Estimates, from a fitted model

Columns: ML-estimated lattice constant a [Å]; ML-estimated Young's modulus [GPa]; ML-estimated thermal conductivity κ [W m⁻¹ K⁻¹]
Mn₂.₉₄Ge₀.₉₆Si₀.₀₄ (#194) is 5.52 151 8
P63/mmc NdMnSn3 is 6.3 84 7.0
I41/amd Lu0.61Sm0.39VO4 is 7.2 136 6.7
Ce₄CdCu (#216) is 11.9 41.8 2.1
LiMgCoI₆ (#136) is 6.12 23.3 1.0
Fd-3m Nb4Rh2O is 10.0 217 6.1
Fd-3m LiAs0.18Mn1.82O4 is 8.8 112 3.5
Gd₆Mg₂₃Si (#225) is 13.8 58 2.8
P63/mmc Ru0.8V0.2 is 4.82 376 28
TiAuZn₂ (#123) is 4.61 129 22
SrAgF₄ (#140) is 5.49 66 2.0
Pr₃Mn₀.₉Zn₀.₁Bi₅ (#193) is 9.8 52 5.2
FeCo₀.₉Al₀.₁NiMn (#225) is 4.60 182 36
Co₂Mn₁.₆₇P₀.₃₃ (#123) is 4.36 246 18
R-3c Ba3NbAgO6 is 8.9 110 0.9
YCoS₂ (#166) is 4.34 96 2.7
P63/m Na3LaMn3V3O15 is 9.6 88 2.2
CaFeSnP₃O₁₂ (#148) is 8.9 124 3.3
Pm-3n Ba4Si20Ag3 is 10.4 92 7.9
Ba₄.₉Sm₈Mn₄Co₀.₁O₂₁ (#87) is 9.3 140 1.8
Fm-3m Ti0.79Hf0.21H2 is 4.78 106 17
Co₄NbIr₃O₁₂ (#166) is 5.90 183 4.6
KNb₃Cu₄O₁₂ (#229) is 8.3 158 2.4
I-43d La2.83Ca0.17Te4 is 11.2 65 0.79
ZrCoGe (#189) is 6.4 228 6.5
Zn₁₀FeP₈Rh₁₈ (#127) is 7.8 185 10
CsErO₂ (#166) is 3.46 123 2.1
I-42m ZnIn2O4 is 6.22 163 12
RbNbGe₃S₉ (#188) is 8.5 36.9 1.0
I-43d Eu3.78Yb0.22Bi3 is 10.4 51 1.0
In₇Ga₂ (#189) is 6.19 22.9 47
R3m Fe3NbH6CaSO14 is 8.1 98 2.5